Al₀.₆₈Hf₀.₂₉Ti₀.₀₃O₁.₆₆ glass; ML-r2SCAN+rVV10 (remark: a learned potential made the glass); per-atom formation energy: -3.39 eV atom⁻¹
KNbO3/LaAl0.75Lu0.25O3 on SrHf0.5Ti0.5O3(001); an ML model of a dielectric-dependent hybrid+SOC (remark: this method failed a lab check); band offset VBM(KNbO₃) − VBM(LaAl₀.₇₅Lu₀.₂₅O₃): -0.06 eV
Sn(100)/BaO-ended BaTiO₃(001); ML-r2SCAN+rVV10 (remark: this method failed a lab check); work of separation (WoS): 0.49 J m⁻²
ZnS(101̄0) (P6₃mc) on ZnS(101̄0) (P6₃mc) [4H polytype]; ML-r2SCAN+rVV10 with HSE06 band edges; band offset VBM(film) − VBM(substrate): -0.01 eV